crystal	theory	remark	formation energy [eV/atom]
amorphous gallium-germanium-arsenic-selenium (13 at.% Ga, 21 at.% Ge, 21 at.% As and 45 at.% Se)	ML-r2SCAN+D3	a learned potential made the glass	-0.21
amorphous Si-Sr-O (cation ratio Si:Sr = 69:31)	ML-DFT (r2SCAN)	a learned potential made the glass	-3.06
amorphous antimony-tellurium-selenium (16 at.% Sb, 29 at.% Te and 55 at.% Se)	ML-r2SCAN+D3	a learned potential made the glass	0.00
amorphous Sc/Mg-doped SiO2 (20 cation % Sc and 4 cation % Mg)	ML-DFT (r2SCAN)	a learned potential made the glass	-3.04
amorphous Si72Ta22Sc6 oxynitride with 30% N	ML-DFT (r2SCAN)	a learned potential made the glass	-2.30
amorphous germanium-silicon-antimony-tellurium-sulfur (39 at.% Ge, 14 at.% Si, 3 at.% Sb, 32 at.% Te and 12 at.% S)	ML-r2SCAN+D3	a learned potential made the glass	0.01
amorphous Si-Ti-Al-O (cation ratio Si:Ti:Al = 62:25:13)	ML-DFT (r2SCAN)	a learned potential made the glass	-2.97
amorphous Sb42Si15S43	ML-r2SCAN+D3	a learned potential made the glass	-0.30
amorphous La26Ga18.1O35.2N20.7	ML-DFT (r2SCAN)	a learned potential made the glass	-2.23
amorphous silicon-antimony-selenium-sulfur (12 at.% Si, 4 at.% Sb, 4 at.% Se and 80 at.% S)	ML-r2SCAN+D3	a learned potential made the glass	-0.17
amorphous Si54La46 oxynitride with 37% N	ML-DFT (r2SCAN)	a learned potential made the glass	-2.59
amorphous Ge29Ga12Te59	ML-r2SCAN+D3	a learned potential made the glass	-0.04
amorphous germanium-antimony-tellurium (12 at.% Ge, 5 at.% Sb and 83 at.% Te)	ML-r2SCAN+D3	a learned potential made the glass	0.08
amorphous As oxynitride with 39% N	ML-DFT (r2SCAN)	a learned potential made the glass	-1.14
amorphous Y-doped SiO2 (7 cation % Y)	ML-DFT (r2SCAN)	a learned potential made the glass	-2.97
amorphous antimony-tellurium-selenium (22 at.% Sb, 24 at.% Te and 54 at.% Se)	ML-r2SCAN+D3	a learned potential made the glass	-0.05